Output of a DFT surrogate for possibly hypothetical materials (not calculations):

compound; space group; method; result
BeIn6F8; F-43m; ML-r²SCAN+rVV10; predicted Eg 1.57 eV
dibarium ferrite; Pnma; ML-r²SCAN+U and HSE06; high-frequency dielectric constant ε∞ 4.33